Properties predicted by machine learning (not simulated directly).

Task: estimate the ML-r²SCAN+D4 result for monoclinic KNbSe<sub>2</sub> (space group P2<sub>1</sub>/m).
Answer: heat of formation -1.16 eV atom⁻¹

Q: What does ML-r²SCAN with HSE06's shift give for amorphous W65Sr18Cr17 oxide (remark: a learned potential made the glass; this method failed a lab check)?
A: The estimated band gap energy by the Tauc method is 4.17 eV.

Q: What does ML-HSE06 with spin–orbit coupling give for Zn<sub>0.4375</sub>Mg<sub>0.5625</sub>S<sub>0.6875</sub>Te<sub>0.3125</sub>/Al<sub>0.25</sub>Ga<sub>0.75</sub>As<sub>0.8125</sub>Sb<sub>0.1875</sub>, pseudomorphic on Zn<sub>0.6875</sub>Cd<sub>0.3125</sub>S(001) (remark: this method failed a lab check)?
A: The valence-band offset (Zn<sub>0.4375</sub>Mg<sub>0.5625</sub>S<sub>0.6875</sub>Te<sub>0.3125</sub> minus Al<sub>0.25</sub>Ga<sub>0.75</sub>As<sub>0.8125</sub>Sb<sub>0.1875</sub>) is -1.02 eV.

Task: estimate the ML-r²SCAN+rVV10 result for C12H9MnO3S (space group P21/m).
Answer: modulus of rigidity 5.6 GPa

Q: What does ML-r²SCAN+rVV10 with HSE06 band edges give for the CoSi<sub>2</sub>(111)/AlAs(100) interface (remark: this method failed a lab check)?
A: The barrier height Φ<sub>Bn</sub> is 1.05 eV.

Q: What does ML-DFT (r2SCAN) give for tetragonal Ba<sub>5</sub>ScSi<sub>6</sub>Ir<sub>2</sub> (space group P4/mmm)?
A: The modulus of rigidity is 27.2 GPa.

Q: What does ML-r²SCAN, quasi-harmonic to first order give for tetragonal Be<sub>6</sub>SiO<sub>8</sub> (space group I-42m)?
A: The average linear CTE at 300 K (r2SCAN) is 4.6 ppm/K.

Q: What does ML-r²SCAN+rVV10 give for a film of Al<sub>4</sub>CO<sub>4</sub>(010) on InGaAs<sub>2</sub>(100) [zincblende (110)] (remark: this method failed a lab check)?
A: The ideal work of separation is 0.78 J/m^2.

Q: What does ML-r²SCAN+rVV10 give for BiGeS4 (space group C2/m)?
A: The heat of formation is -0.25 eV atom⁻¹.

Q: What does ML-DFT (r2SCAN) give for rhombohedral Sc<sub>4</sub>HfN<sub>5</sub> (space group R-3m)?
A: The modulus of rigidity is 176 GPa.

Task: estimate the ML-r²SCAN+rVV10 result for a film of BaNb<sub>4</sub>O<sub>6</sub>(001) on SrCaSi(100) (remark: this method failed a lab check).
Answer: ideal work of separation 1.35 J/m^2

Task: estimate the ML-r²SCAN, quasi-harmonic to first order result for tetragonal UNiC<sub>2</sub> (space group P4/nmm).
Answer: average linear CTE at 300 K (r2SCAN) 8.3 ppm/K

Q: What does ML-r²SCAN+rVV10 with HSE06 band edges give for the HfSiO<sub>4</sub>(100)–Cd(0001) interface?
A: The barrier height Φ<sub>Bn</sub> is 2.04 eV.

Task: estimate the ML-HSE06 with spin–orbit coupling result for Hg<sub>0.6875</sub>Cd<sub>0.0625</sub>Mg<sub>0.25</sub>S<sub>0.6875</sub>Te<sub>0.3125</sub>/ZnTe, pseudomorphic on ZnTe(001) (remark: this method failed a lab check).
Answer: conduction-band offset (ZnTe minus Hg<sub>0.6875</sub>Cd<sub>0.0625</sub>Mg<sub>0.25</sub>S<sub>0.6875</sub>Te<sub>0.3125</sub>) 1.62 eV

Task: estimate the ML-r²SCAN+rVV10 result for amorphous Al43Ge40Mn17 oxide (remark: a learned potential made the glass).
Answer: density 3.79 g/cm3

Task: estimate the ML-DFT (r2SCAN) result for amorphous P53Zr47 oxide (remark: a learned potential made the glass).
Answer: total dielectric constant (electronic + ionic) 10.1

Q: What does ML-r²SCAN+rVV10 give for amorphous Si<sub>30.4</sub>B<sub>8.1</sub>O<sub>38.8</sub>N<sub>22.8</sub> (remark: a learned potential made the glass)?
A: The Young modulus is 111 GPa.

Q: What does ML-DFT (r2SCAN) give for monoclinic FeBi<sub>7</sub>Nb<sub>8</sub>O<sub>32</sub> (space group C2)?
A: The compression modulus is 103 GPa.

Task: estimate the ML-DFT (r2SCAN) result for largely disordered PbZn on amorphous HfO2 with 2 O/nm² between them (remark: a learned potential made the glass).
Answer: ideal work of separation with unrelaxed surfaces 1.69 J/m^2

Q: What does ML-DFT (r2SCAN) give for melt-quenched amorphous Ta0.6Si0.4O1.909N0.26 (remark: a learned potential made the glass)?
A: The energy of formation per atom is -2.66 eV atom⁻¹.

Task: estimate the ML-r²SCAN+rVV10 result for K and U on each other's sites in K2NaUTe4 (space group P2/m) (charge: 0).
Answer: formation energy of a close antisite pair 1.51 eV

Q: What does ML-r²SCAN+rVV10 with HSE06 band edges give for Pbcn W2C(101) on Pnma BiCuS2(100), fit 3 (remark: this method failed a lab check)?
A: The barrier height Φ<sub>Bn</sub> is 0.33 eV.

Q: What does ML-DFT (r2SCAN) give for trigonal VCo<sub>2</sub>Al<sub>3</sub> (space group P-3m1)?
A: The compression modulus is 157 GPa.

Q: What does ML-HSEsol give for BaHg18Co17Se36 (space group I-42m)?
A: The heat of formation is -0.37 eV atom⁻¹.